Surrogate-model predictions

Be (0001) [P6_3/mmc]/Ca3Ti2O7 (100) [Cmc2_1]
functional: surrogate r2SCAN+rVV10
remark: this method failed a lab check: work of separation
work of separation: 1.27 J/m²

Cmcm YGe(111) on R3m GeTe(11-20)
functional: surrogate r2SCAN+rVV10
remark: this method failed a lab check: work of separation
work of separation: 1.14 J/m²

CoSi (110) [P2_13]/Rh (100) [Fm-3m]
functional: surrogate r2SCAN+rVV10
work of separation: 4.41 J/m²

Rh (100) [Fm-3m]/BaTiO3 (110) [P4mm]
functional: surrogate r2SCAN+rVV10
remark: this method failed a lab check: work of separation
work of separation: 1.59 J/m²

Ta3AlC2 (0001) [P6_3/mmc]/CuMnAs (001) [P4/nmm]
functional: surrogate r2SCAN+rVV10
work of separation: 4.32 J/m²

Fd-3m YPt2(111) on C2/c Ta2O5(100)
functional: surrogate r2SCAN+rVV10
remark: this method failed a lab check: work of separation
work of separation: 2.28 J/m²

I41md NbAs(001) on I4/mmm Ba2ZrS4(001)
functional: surrogate r2SCAN+rVV10
remark: this method failed a lab check: work of separation
work of separation: 1.62 J/m²

K3P (10-10) [P6_3/mmc]/Rh2O3 (100) [Pbcn]
functional: surrogate r2SCAN+rVV10
work of separation: 0.91 J/m²